# ML estimates for real and hypothetical materials

## interface of Al0.1875Ga0.8125As0.9375Sb0.0625 with GaP1−xSbx (x = 0.4375) on ZnSe(001)
ML-HSE06+SOC results
remark: this method failed a lab check
VBM of Al0.1875Ga0.8125As0.9375Sb0.0625 relative to GaP0.5625Sb0.4375: -0.33 eV

## interface of InxGa1−xSb (x = 0.25) with InxGa1−xAs (x = 0.8125) on In0.4375Ga0.5625Sb(001)
ML-HSE06+SOC results
remark: this method failed a lab check
VBM of In0.25Ga0.75Sb relative to In0.8125Ga0.1875As: 0.35 eV

## interface of Si0.6875Ge0.28125Sn0.03125 with Si1−xGex (x = 0.59375) on Si(001)
ML-HSE06+SOC results
remark: this method failed a lab check
VBM of Si0.6875Ge0.28125Sn0.03125 relative to Si0.40625Ge0.59375: -0.21 eV

## interface of Al0.25Ga0.75As0.0625Sb0.9375 with Al0.875Ga0.125As0.0625Sb0.9375 on InAs(001)
ML-HSE06+SOC results
remark: this method failed a lab check
VBM of Al0.25Ga0.75As0.0625Sb0.9375 relative to Al0.875Ga0.125As0.0625Sb0.9375: 0.29 eV

## interface of In0.5625Al0.0625Ga0.375P with GaAs on GaAs(001)
ML-HSE06+SOC results
remark: this method failed a lab check
VBM of In0.5625Al0.0625Ga0.375P relative to GaAs: -0.47 eV

## Ge/Al0.25Ga0.75P on GaP(001)
ML-HSE06+SOC results
remark: this method failed a lab check
VBM of Ge relative to Al0.25Ga0.75P: 1.47 eV

## interface of GaN with Mg0.125Cd0.1875Zn0.6875O on GaN(0001)
ML-HSE06+SOC results
remark: this method failed a lab check
VBM of GaN relative to Mg0.125Cd0.1875Zn0.6875O: -0.07 eV

## interface of InxGa1−xAs (x = 0.1875) with InAs on GaAs(001)
ML-HSE06+SOC results
remark: this method failed a lab check
VBM of In0.1875Ga0.8125As relative to InAs: -0.27 eV

## interface of In0.9375Ga0.0625As0.5625P0.4375 with GaAs1−xSbx (x = 0.25) on ZnS0.9375Te0.0625(001)
ML-HSE06+SOC results
remark: this method failed a lab check
VBM of In0.9375Ga0.0625As0.5625P0.4375 relative to GaAs0.75Sb0.25: -0.34 eV

## interface of AlAs1−xPx (x = 0.4375) with In0.0625Al0.75Ga0.1875As on GaAs(001)
ML-HSE06+SOC results
remark: this method failed a lab check
VBM of AlAs0.5625P0.4375 relative to In0.0625Al0.75Ga0.1875As: -0.34 eV

## interface of InAs1−xPx (x = 0.875) with Al0.25Ga0.75As0.9375Sb0.0625 on InP(001)
ML-HSE06+SOC results
remark: this method failed a lab check
VBM of InAs0.125P0.875 relative to Al0.25Ga0.75As0.9375Sb0.0625: -0.44 eV

## interface of InAs with In0.75Al0.25As0.25P0.75 on GaP0.3125As0.6875(001)
ML-HSE06+SOC results
remark: this method failed a lab check
VBM of InAs relative to In0.75Al0.25As0.25P0.75: 0.67 eV

## interface of GaN with In0.1875Al0.0625Ga0.75N on Al0.3125Ga0.6875N(0001)
ML-HSE06+SOC results
remark: this method failed a lab check
VBM of GaN relative to In0.1875Al0.0625Ga0.75N: -0.19 eV

## In0.8125Ga0.1875As/In0.375Ga0.625P on In0.375Al0.625As(001)
ML-HSE06+SOC results
remark: this method failed a lab check
VBM of In0.8125Ga0.1875As relative to In0.375Ga0.625P: 0.39 eV

## interface of Si1−xSnx (x = 0.0625) with In0.375Al0.3125Ga0.3125As on Ge(001)
ML-HSE06+SOC results
remark: this method failed a lab check
VBM of Si0.9375Sn0.0625 relative to In0.375Al0.3125Ga0.3125As: 0.06 eV

## interface of In0.625Ga0.375As0.5625P0.4375 with AlAs1−xSbx (x = 0.3125) on InP0.9375Sb0.0625(001)
ML-HSE06+SOC results
remark: this method failed a lab check
VBM of In0.625Ga0.375As0.5625P0.4375 relative to AlAs0.6875Sb0.3125: -0.02 eV